These calculated values have been blurred a little, so none is exact.

The approximate r2SCAN data give the band offset shift (GaP − Si) for GaP on Si(001) with Pb incorporated on Si sites at the interface (at a coverage of 1.69 × 10¹⁴ atoms cm⁻²) as about 0.09 eV.
In this work, the band offset shift (Si₀.₅Ge₀.₅ − Si) for the Si₀.₅Ge₀.₅/Si(001) heterostructure with an interfacial Ge or Si atom replaced by Sn (at a coverage of 1.69 × 10¹⁴ atoms cm⁻²) (remark: the alloy is an ordered stand-in) at the approximate r2SCAN level is about 0.01 eV.
Going by approximate r2SCAN, the band offset shift (Si₀.₅Ge₀.₅ − Si) for Pb in place of Ge or Si at the interface of Si0.5Ge0.5 on Si(110) (0.6×10¹⁴ per cm²) (remark: the alloy is an ordered stand-in) should be 0.00 eV.
Approximate r2SCAN predicts the change in band lineup (In₀.₂₅Ga₀.₇₅As minus GaAs) for N incorporated on the As sublattice at the In₀.₂₅Ga₀.₇₅As-on-GaAs(001) interface (at a coverage of 0.78 × 10¹⁴ atoms cm⁻²) to be about 0.03 eV.
The approximate r2SCAN change in band offsets (germanium relative to silicon) for substitutional C on Ge or Si sites at the Ge/Si(110) interface (at a coverage of 0.8 × 10¹⁴ atoms cm⁻²) is about 0.0 eV.
According to approximate r2SCAN, the change in band offsets (germanium relative to silicon) for substitutional Sn on Ge or Si sites at the Ge/Si(110) interface (at a coverage of 1.59 × 10¹⁴ atoms cm⁻²) equals 0.0 eV.
Q: What is the approximate r2SCAN band offset shift (GaP − Si) for interstitial oxygen at the interface of GaP grown on (001)-oriented silicon (at a coverage of 0.84 × 10¹⁴ atoms cm⁻²)? A: 0.00 eV.
For Sc_Al, Sc_Ga or Sc_In at the In₀.₅Al₀.₅P/In₀.₅Ga₀.₅P(001) interface (at a coverage of 0.78 × 10¹⁴ atoms cm⁻²), the change in band lineup (In₀.₅Al₀.₅P minus In₀.₅Ga₀.₅P) at the approximate r2SCAN level of theory is 0.01 eV.
In this work, the band offset shift (Si₀.₇₅Ge₀.₂₅ − Si) for the Si₀.₇₅Ge₀.₂₅/Si(110) heterostructure with an interfacial Ge or Si atom replaced by Pb (at a coverage of 0.6 × 10¹⁴ atoms cm⁻²) (remark: the alloy is an ordered stand-in) at the approximate r2SCAN level is 0.00 eV.
When Mn in place of Al or Ga at the interface of AlN on GaN(0001) (2.85×10¹⁴ per cm²) (remark: a nearly equal site gives another shift) is treated with approximate HSE06, the change in band lineup (AlN minus GaN) is -0.23 eV.
